Machine-learning estimates for real and hypothetical materials (not calculations):

Crystal; Space group; Functional; Result
HfWCr; No. 74; ML-DFT-r2SCAN; bulk modulus B0 178 GPa
Ba₃Bi₂MgO₉(101̄3) surface; No. 164; ML-DFT-r2SCAN; work function 5.07 eV
NiCa₃Lu₈O₁₆(1 1 0) surface; No. 115; ML-DFT-r2SCAN; IP 4.19 eV
amorphous Si45Mg42Sc13 oxynitride with 40% N; -; an ML model of a learned potential; mass density (ρ) 2.97 g/cm3